Machine-learning estimates, not calculations

tetragonal NbP(101)/cubic InP(110) interface / ML-r2SCAN+rVV10 (remark: this method failed a lab check: work of separation) / work of separation 1.91 J/m²